Crystal & Symmetry & Case & Theory & Remark & Result \\
\hline
RuTe2 & Pnnm & F on Te's site, in the growth that favours it most & ML-r2SCAN with HSE06 band edges & further charges may be stable & defect formation energy at mid-gap 2.21 eV \\
non-crystalline TaGeON (18.6 at.% Ta, 15.2 at.% Ge, 45 at.% O and 21.2 at.% N) & - & - & ML-r²SCAN & a learned potential made the glass & ΔEf -1.95 eV per atom \\
InSbS3 & Pnma & Te on Sb's site, in the growth that favours it most & ML-r2SCAN+rVV10 with HSE06 band edges & further charges may be stable & defect formation energy at mid-gap 0.38 eV \\
La2Si2Ni4P2Au5 & I4/mmm & - & ML-r²SCAN & - & ωp 4.11 eV \\
Y4P3 & Pmna & - & ML-r²SCAN & - & enthalpy of formation -1.57 eV per atom \\
Zn(0001) on LiF(110) (rock salt structure) & - & - & ML-r2SCAN+rVV10 with HSE06 band edges & - & n-SBH 5.71 eV \\
P63/mmc MnSb(10-10) on P-3m1 Sm2O2Se(01-11) & - & - & ML-r2SCAN+rVV10 with HSE06 band edges & this method failed a lab check; 4f levels left out & n-SBH 1.58 eV \\
Sn(OH)Br & P42/nmc & - & ML-r2SCAN+rVV10 & - & shear modulus G 13.0 GPa \\
amorphous Ge17Al9Se74 & - & - & an ML model of a learned potential & - & ρ 3.91 g/cc \\
Rb2ZnO2 & I4/mmm & - & ML-r2SCAN+U & without LO-TO splitting & maximum zone-center phonon frequency (no LO-TO splitting) 710 cm^-1 \\
Ba5Ga5Sn (20-21) surface & P-6m2 & - & ML-r²SCAN & - & surface energy 0.58 J/m² \\
Sc36W5SeO72 & P-1 & - & ML-HSE06 & - & predicted VBM–CBM gap 4.40 eV \\
YSbP4 & P21/m & - & ML-r²SCAN & - & Tr(κL)/3 of the isotopically pure material at room temperature (BTE, r2SCAN functional) 6.9 W/(m K) \\
La2GeCl2 & P-3m1 & - & ML-r2SCAN+rVV10 & - & mh 1.82 mₑ \\
Sr2Ti4O9F2 & C2/m & F(O) defect & ML-r2SCAN with HSE06 band edges & further charges may be stable & transition level ε(+1/0) measured from the VBM 3.68 eV \\
C16H10BrI3S2Zn & P21/m & - & ML-r2SCAN+rVV10 & - & mh 3.3 mₑ \\
Zn5Pt6Ge & P-3m1 & - & ML-r²SCAN & - & predicted VBM–CBM gap 0.00 eV \\
In(101) coating on GaPO4(01−12) & - & - & ML-r2SCAN+rVV10 & this method failed a lab check & work of interfacial separation per unit area 0.54 J/m² \\
CdSb2 & I4122 & - & ML-DD-r2SCANH with spin-orbit coupling & - & predicted VBM–CBM gap 0.38 eV \\
ordered Ga8Si0.5Ge0.5 (011) surface & P21/c & - & ML-r²SCAN & - & WF 4.29 eV \\
SrSnO3/CaSnO3 heterostructure, coherently strained to (001)-oriented NdGaO3 & - & - & an ML model of a dielectric-dependent hybrid with spin–orbit coupling & this method failed a lab check & valence band offset (SrSnO3 relative to CaSnO3) 0.05 eV \\
InNb2S4 (100) surface & Imm2 & - & ML-RPBE & - & adsorption energy of atomic nitrogen at the GGA-RPBE level 1.45 eV \\
Rh(111) coating on Ga-terminated Ti2GaC(0001) & - & - & ML-r2SCAN+rVV10 & this method failed a lab check & work of interfacial separation per unit area 4.53 J/m² \\
Fm-3m SrF2(111) on P42/mmc PtS(101) & - & - & ML-r2SCAN+rVV10 with HSE06 band edges & - & valence band offset (SrF2 relative to PtS) -4.52 eV \\